ML-RPBE gives the (110) surface of Ba₂S₅SnZn (Cmc2₁, no. 36) an adsorption energy of H by RPBE of 0.3 eV.